Surrogate-model predictions

ML-r2SCAN+rVV10 run on SrPd₅(101̄0) deposited on zirconium ditelluride (0001) finished: interfacial work of separation = 1.4 J/m2
ML-r2SCAN+rVV10 run on AlTi₄N₃(0001) deposited on indium vanadate (011) (remark: this method failed a lab check: work of separation) finished: interfacial work of separation = 3.8 J/m2
ML-r2SCAN+rVV10 run on cuprous oxide (111) deposited on indium vanadate (010) finished: interfacial work of separation = 1.2 J/m2
ML-r2SCAN+rVV10 run on Cmcm ScGe(001) on I4/mmm Dy2O2Te(101) (remark: this method failed a lab check: work of separation) finished: interfacial work of separation = 1.1 J/m2
ML-r2SCAN+rVV10 run on tantalum tetratelluride (100) deposited on IrGe(001) finished: interfacial work of separation = 0.9 J/m2
ML-r2SCAN+rVV10 run on PdGa(111) deposited on thulium(0001) finished: interfacial work of separation = 3.8 J/m2
ML-r2SCAN+rVV10 run on niobium(110) deposited on Ir₃Si(001) finished: interfacial work of separation = 6 J/m2
ML-r2SCAN+rVV10 run on silver(111) deposited on aluminum diboride (0001) finished: interfacial work of separation = 2.6 J/m2
ML-r2SCAN+rVV10 run on diplatinum silicide (112) deposited on Sr₃As₄(010) (remark: this method failed a lab check: work of separation) finished: interfacial work of separation = 1.5 J/m2
ML-r2SCAN+rVV10 run on Pt₂Ge(101̄0) deposited on calcium tungstate (112) (remark: this method failed a lab check: work of separation) finished: interfacial work of separation = 0.7 J/m2
ML-r2SCAN+rVV10 run on platinum digermanide (010) deposited on rhodium silicide (100) finished: interfacial work of separation = 2 J/m2
ML-r2SCAN+rVV10 run on indium(110) deposited on CsCuO(100) (remark: this method failed a lab check: work of separation) finished: interfacial work of separation = 0.7 J/m2
ML-r2SCAN+rVV10 run on Ir₃Ge₇(110) deposited on Hf₃Al₃C₅(0001) finished: interfacial work of separation = 2.9 J/m2
ML-r2SCAN+rVV10 run on Pm-3m BaMoO3(100) on Pm-3m CsPbCl3(100) (remark: this method failed a lab check: work of separation) finished: interfacial work of separation = 1.3 J/m2
ML-r2SCAN+rVV10 run on trinickel phosphide (101) deposited on hexagonal boron nitride (0001) (remark: this method failed a lab check: work of separation) finished: interfacial work of separation = 0.6 J/m2
ML-r2SCAN+rVV10 run on Pmmn RuB2(001) on P3121 BeF2(10-11) (remark: this method failed a lab check: work of separation) finished: interfacial work of separation = 0.9 J/m2
ML-r2SCAN+rVV10 run on Co₂FeAl(110) deposited on germanium(110) (remark: this method failed a lab check: work of separation) finished: interfacial work of separation = 3 J/m2
ML-r2SCAN+rVV10 run on Pm-3m TiRu(100) on Pm-3m ZrIr3(100) finished: interfacial work of separation = 6.1 J/m2
ML-r2SCAN+rVV10 run on zinc aluminate (110) deposited on ScAuSn(110) finished: interfacial work of separation = 1.5 J/m2
ML-r2SCAN+rVV10 run on silver thiophosphate (100) deposited on indium antimonide (110) finished: interfacial work of separation = 0.6 J/m2
ML-r2SCAN+rVV10 run on bismuth(0001)/rock salt-structured vanadium nitride (001) interface (remark: this method has passed no lab check, and failed one on pairs that react) finished: interfacial work of separation = 0.7 J/m2
ML-r2SCAN+rVV10 run on Pm-3m YbIn(100) on Pm-3m YAg(111) finished: interfacial work of separation = 2.5 J/m2
ML-r2SCAN+rVV10 run on YPt₃(110) deposited on zirconium trialuminide (001) finished: interfacial work of separation = 4.9 J/m2
ML-r2SCAN+rVV10 run on R-3m LiRhO2(0001) on I4/mmm RbAgO(110) finished: interfacial work of separation = 1.1 J/m2